Estimates for ideal, clean interfaces

ML-predicted r²SCAN+rVV10 predicts that Pmn2$_{1}$ TaIrTe$_{4}$ (001) on Fm$\bar{3}$m NaBr (110) (remark: this method failed a lab check: work of separation) has a work of separation of 0.21 J/m². ML-predicted r²SCAN+rVV10 gives P2$_{1}$/m PbTi$_{3}$O$_{7}$ (100) on R$\bar{3}$m Sb$_{2}$Te$_{3}$ (0001) a work of separation of 0.29 J/m². ML-predicted r²SCAN+rVV10 predicts that Be (0001) on rutile-structured ZnF$_{2}$ (100) (remark: this method has passed no lab check, and failed one on pairs that react) has a work of separation of 1.34 J/m². ML-predicted r²SCAN+rVV10 gives Im$\bar{3}$m Li (110) on Pm$\bar{3}$m ScRh$_{3}$ (100) a work of separation of 3.18 J/m². ML-predicted r²SCAN+rVV10 gives Pm$\bar{3}$n Cr$_{3}$Si (100) on Fd$\bar{3}$m YPt$_{2}$ (110) a work of separation of 3.72 J/m². ML-predicted r²SCAN+rVV10 gives Pnma Co2Si(101) on P42/mnm ZnSb2O6(101) (remark: this method failed a lab check: work of separation) a work of separation of 1.98 J/m². ML-predicted r²SCAN+rVV10 gives F$\bar{4}$3m ZnSe (110) on R$\bar{3}$m NaLuS$_{2}$ (10$\bar{1}$4) a work of separation of 0.54 J/m². ML-predicted r²SCAN+rVV10 predicts that Pm$\bar{3}$m TiRe (100) on P4$_{2}$/mmc PtS (001) (remark: this method failed a lab check: work of separation) has a work of separation of 4.11 J/m². ML-predicted r²SCAN+rVV10 predicts that Fm-3m LiI(111) on R-3m KSmS2(10-11) has a work of separation of 0.53 J/m². ML-predicted r²SCAN+rVV10 gives I4/mcm Cr$_{5}$B$_{3}$ (001) on P6$_{3}$/mmc Dy (10$\bar{1}$0) a work of separation of 3.97 J/m². ML-predicted r²SCAN+rVV10 predicts that Cc Cu$_{2}$SnS$_{3}$ (010) on F$\bar{4}$3m HoAuSn (110) has a work of separation of 1.7 J/m². ML-predicted r²SCAN+rVV10 gives Fm-3m InTe(110) on P6/mmm NbB2(10-11) a work of separation of 1.38 J/m².